- Ti3Ir on CdTe(001): ML-r²SCAN γ_int 0.31 J/m²
- film of Ni3Sn4 on GaSb(110): ML-r²SCAN γ_int 0.71 J/m²
- film of YB12 on GaSb(001): ML-r²SCAN γ_int 1.48 J/m²
- film of Ta5As4 on BAs(110): ML-r²SCAN γ_int 1.50 J/m²
- film of ErSi on InGaAs2(001): ML-r²SCAN γ_int -0.41 J/m²
- film of ScP on BP(001): ML-r²SCAN γ_int 1.52 J/m²
- film of Ti2AlC on InGaAs2(001): ML-r²SCAN γ_int -0.26 J/m²
- film of Ta3Au on CdSe(10-10): ML-r²SCAN γ_int 0.68 J/m²
- film of PtSn on InGaP2(001): ML-r²SCAN γ_int 0.78 J/m²
- film of HfC on SiGe(110): ML-r²SCAN γ_int 1.06 J/m²
- film of Hf3Si2 on ZnS(001): ML-r²SCAN γ_int 0.22 J/m²
- LaS on N-terminated diamond(110): ML-r²SCAN γ_int 4.75 J/m²
- film of Ru2B3 on GaSb(001): ML-r²SCAN γ_int 1.12 J/m²
- film of TiCu2Al on InP(001): ML-r²SCAN γ_int 0.53 J/m²
- CaGe on InAlAs2(001): ML-r²SCAN γ_int -0.36 J/m²
- film of Hf on InGaAs2(110): ML-r²SCAN γ_int -0.75 J/m²